Fm-3m LaBi(100) on Fm-3m AgF(100) was studied in ML-r2SCAN+rVV10, where its d_min (film–substrate) equals 2.29 Å.
Within ML-r2SCAN+rVV10, NaCl(110) grown on NbFeSb(110) is found to have a d_min (film–substrate) of 2.51 Å.
Ba3SnO(111) grown on CuAl(10-1) was studied in ML-r2SCAN+rVV10, where its d_min (film–substrate) equals 2.62 Å.
monoclinic Al2O3(100) grown on La2TiO5(001) was studied in ML-r2SCAN+rVV10, where its d_min (film–substrate) equals 1.82 Å.
Within ML-r2SCAN+rVV10, P63/mmc Pt2Si3(0001) on Pm-3m TlCl(110), fit 2 is found to have a d_min (film–substrate) of 2.29 Å.
Within ML-r2SCAN+rVV10, GdInO3(10-10) grown on TaSi2(10-10) is found to have a d_min (film–substrate) of 1.78 Å.
Within ML-r2SCAN+rVV10, TeO2(101) grown on HfS2(0001) is found to have a d_min (film–substrate) of 3.15 Å.
Within ML-r2SCAN+rVV10, Zr3GeO8(101) grown on Si(110), lattice match 3 is found to have a d_min (film–substrate) of 1.66 Å.
Within ML-r2SCAN+rVV10, CaSe(100) grown on PtSi(011) is found to have a d_min (film–substrate) of 2.45 Å.
Within ML-r2SCAN+rVV10, MgAl2O4(100) grown on Mo2N(001) is found to have a d_min (film–substrate) of 2.01 Å.
Within ML-r2SCAN+rVV10, MnO2(110) grown on CaMg2Sb2(10-11) is found to have a d_min (film–substrate) of 1.92 Å.
Within ML-r2SCAN+rVV10, CuNbO3(110) grown on FeGa3(001), lattice match 3 is found to have a d_min (film–substrate) of 1.88 Å.
LaScO3(100) grown on Th(110) was studied in ML-r2SCAN+rVV10, where its d_min (film–substrate) equals 2.30 Å.
Within ML-r2SCAN+rVV10, Fm-3m CoSi2(111) on P3121 Te(10-10), fit 2 is found to have a d_min (film–substrate) of 2.52 Å.
Within ML-r2SCAN+rVV10, NbAs2(20-1) grown on Mg3P2(110) is found to have a d_min (film–substrate) of 2.36 Å.
F-43m LiZnP(110) on R3m BaTiO3(11-20) was studied in ML-r2SCAN+rVV10, where its d_min (film–substrate) equals 1.90 Å.
Within ML-r2SCAN+rVV10, PdSe(110) grown on MnO2(110) is found to have a d_min (film–substrate) of 2.04 Å.
Within ML-r2SCAN+rVV10, NbB(111) grown on NiSb(10-10), lattice match 2 is found to have a d_min (film–substrate) of 2.12 Å.
Within ML-r2SCAN+rVV10, InGaAs2(100) [zincblende (110)] grown on NaLuS2(10-11) is found to have a d_min (film–substrate) of 2.58 Å.
Within ML-r2SCAN+rVV10, Fm-3m PaN(110) on P63/mmc Ru(0001) is found to have a d_min (film–substrate) of 2.42 Å.
Within ML-r2SCAN+rVV10, Fm-3m TaC(100) on Pm-3m Ba3SbN(100) is found to have a d_min (film–substrate) of 2.07 Å.
Within ML-r2SCAN+rVV10, NbB(001) grown on PtS2(0001) is found to have a d_min (film–substrate) of 2.21 Å.
CoPt(100) grown on Bi2Te3(0001) was studied in ML-r2SCAN+rVV10, where its d_min (film–substrate) equals 2.63 Å.
Within ML-r2SCAN+rVV10, AlSb(111)A grown on Cu2CdSnTe4(101) is found to have a d_min (film–substrate) of 2.55 Å.
Gd2Sn2O7(110) grown on rhombohedral LaAlO3(10-14), lattice match 2 was studied in ML-r2SCAN+rVV10, where its d_min (film–substrate) equals 1.95 Å.
ErSb(100) grown on CaIn2P2(0001) was studied in ML-r2SCAN+rVV10, where its d_min (film–substrate) equals 2.87 Å.
Ni2Si(101) grown on Rh(100) was studied in ML-r2SCAN+rVV10, where its d_min (film–substrate) equals 2.30 Å.
RuAs2(010) grown on Bi2Al4O9(010), lattice match 2 was studied in ML-r2SCAN+rVV10, where its d_min (film–substrate) equals 2.16 Å.
Within ML-r2SCAN+rVV10, ZrOS(100) grown on MgGeO3(11-1) is found to have a d_min (film–substrate) of 1.99 Å.
Within ML-r2SCAN+rVV10, RuAl(110) grown on Li3N(10-10) is found to have a d_min (film–substrate) of 1.98 Å.
P63/mmc Mg(0001) on I4/mmm ZrAl3(001) was studied in ML-r2SCAN+rVV10, where its d_min (film–substrate) equals 2.82 Å.
TaRuSb(110) grown on SiB3(010) was studied in ML-r2SCAN+rVV10, where its d_min (film–substrate) equals 2.23 Å.